## Y2Fe3Pd15 (R-3m, No. 166)
ML-r²SCAN results
logarithmic derivative of the magnetic moment with respect to volume: 0.27

## Cu3Fe(PS4)4 (Pm, No. 6)
ML-r²SCAN+U results
logarithmic derivative of the magnetic moment with respect to volume: 0.22

## Co13Si2 (C2/m, No. 12)
ML-r²SCAN results
logarithmic derivative of the magnetic moment with respect to volume: 0.66

## EuPtCd (Pnma, No. 62)
ML-r²SCAN results
logarithmic derivative of the magnetic moment with respect to volume: 0.00

## Mg2VO3(PO4) (Cm, No. 8)
ML-r²SCAN results
logarithmic derivative of the magnetic moment with respect to volume: 0.17

## Sr4Ir4O11 (P1, No. 1)
ML-r²SCAN results
logarithmic derivative of the magnetic moment with respect to volume: 0.74

## NiTiVS4 (Imma, No. 74)
ML-r²SCAN results
logarithmic derivative of the magnetic moment with respect to volume: 1.18

## Zn2CoRuSb2 (Ibam, No. 72)
ML-r²SCAN results
logarithmic derivative of the magnetic moment with respect to volume: 3.18